# Estimates from a network trained on simulations for possibly hypothetical materials (not simulated directly)

Pnma magnesium tetraboride (100) deposited on F-43m copper(I) chloride (100) by ML-r²SCAN+rVV10 with HSE06 band edges => valence offset (film less substrate) 1.60 eV
F-43m indium antimonide (110)/P2_1/c tantalum oxynitride (100) by ML-r²SCAN+rVV10 (remark: this method failed a lab check) => work of separation 0.58 J/m²
Ni1 O2 Sr1 [Cmcm], neutral vacancy on the Ni sublattice, Ni-rich by ML-r2SCAN meta-GGA => defect formation energy 1.45 eV
Si2SIn [P4/mmm] by ML-r2SCAN meta-GGA => plasma frequency 5.11 eV
Se4 Ti3 [Pmma] by ML-HSE06 hybrid DFT => predicted band gap 0.00 eV
Zn2(PO4)F [C2/c] by ML-HSE06 hybrid DFT => electronic permittivity 2.84
Se4 Te2 W3 [Cm], at 300 K by ML-r2SCAN meta-GGA => isotopically pure lattice thermal conductivity 21.0 W/(m K)
Cu3Te2S4I3 [P-4m2] by ML-r2SCAN meta-GGA (remark: without LO-TO splitting) => top optical phonon 393 cm-1
palladium(110) contact to 1L antimonene by ML-r²SCAN+rVV10 with HSE06 band edges (remark: this method failed a lab check) => electron barrier 1.03 eV
Si2 Ta3 [P4/mbm], one tantalum and one silicon atom with their lattice sites swapped, charge: 0 by ML-r2SCAN meta-GGA => energy to exchange two nearby atoms 4.36 eV
Al1 Ga1 Hg1 Mn1 O4(110) surface [P222_1] by ML-r²SCAN+rVV10 => surface energy 1.09 J/m2
Ca2 O7 Ta2 [C2/m], F-for-O substitution by ML-HSE06 hybrid DFT (remark: further charges may be stable) => transition level above valence band (+1/0) 4.85 eV